Rough figures, taken from calculations and perturbed at random

With approximate HSE06, we obtain for interstitial S diffusion in AlN (space group P63mc) (wurtzite, charge 0) a migration barrier (in all three dimensions) of 1.3 eV.
With approximate r2SCAN, we obtain for interstitial C in bcc Nb a migration barrier (in all three dimensions) of 0.88 eV.
Calculations on S on Si's site next to interstitial Ni in silicon with approximate HSE06 yield a binding energy (positive if they attract) (between neutral defects) of 0.57 eV.
Calculations on Mg on In's site next to interstitial F in bixbyite In2O3 with approximate HSE06 (remark: Mg_In–F_i can rearrange into a lower defect; F_i can rearrange into a lower defect) yield a binding energy (Fermi level at mid-gap) of 0.07 eV.
With approximate HSE06, we obtain for Be substituting for Al next to a Te atom occupying an As site in cubic AlAs an energy released by the reaction Be_Al(-1) + Te_As(+1) → Be_Al–Te_As(0) of 0.75 eV.
With approximate HSE06, we obtain for the first-neighbour pair formed by La occupying one Zr site and the H interstitial in HfZrO4 (space group Pc) (an ordered alloy) a binding energy associated with La_Zr(-1) + H_i(-1) → La_Zr–H_i(-2) of 0.51 eV.
Calculations on the nearest-neighbour pair of the Hf-on-Al substitution and a single Ca atom replacing Al in alpha-Al2O3 with approximate HSE06 yield a binding energy (positive if they attract) (Ca_Al(-1) + Hf_Al(-1) → Ca_Al–Hf_Al(-2)) of 0.22 eV.
With approximate HSE06, we obtain for the 1NN complex of the Zn_Ga substitutional defect with Si at a site normally held by Ga in zinc-blende GaAs a binding energy, neutral complex from neutral partners of 1.85 eV.
Calculations on a complex of a S_O substitution and a N_i interstitial in monoclinic HfO2 (space group P21/c) with approximate HSE06 (remark: S_O–N_i(0) can rearrange into a lower defect; S_O–N_i can rearrange into a lower defect; N_i can rearrange into a lower defect; a level of S_O–N_i may be missing) yield a neutral-state association energy of 0.23 eV.
Calculations on Ge on Zr's site next to N on O's site in monoclinic ZrO2 with approximate HSE06 yield a E(-1/-3) − E_VBM of 4.13 eV.
With approximate HSE06, we obtain for Sc at a site normally held by Si with C at an interstitial site as its nearest neighbour in 4H-SiC a thermodynamic charge transition level (-1/-2) from the valence band of 2.78 eV.
With approximate HSE06, we obtain for substitutional magnesium on the gallium sublattice next to interstitial hydrogen in zinc-blende GaP a binding energy (positive if they attract) (Mg_Ga(-1) + H_i(-1) → Mg_Ga–H_i(-2)) of -0.63 eV.
With approximate HSE06, we obtain for the Li_Ga substitutional defect immediately neighbouring a single Li interstitial in β-Ga2O3 (remark: the host may rearrange around Li_Ga–Li_i(+2)) a +2/+1 ionization level above the VBM of 0.65 eV.
Calculations on the Al_Zn-V_Se complex in zinc-blende ZnSe (space group F-43m) with approximate HSE06 (remark: the host may rearrange around Al_Zn–v_Se(0)) yield a binding energy of the neutral pair of 0.06 eV.
With approximate HSE06, we obtain for the As_Si-B_Si pair in α-quartz SiO2 (remark: the host may rearrange around As_Si–B_Si(-2)) a 0/-2 level, VBM-referenced of 4.95 eV.
Calculations on a nearest-neighbor pair of S in place of one N atom and Al on the Ga site in hexagonal GaN with approximate HSE06 yield an energy released by the reaction Al_Ga(0) + S_N(+1) → Al_Ga–S_N(+1) of 0.35 eV.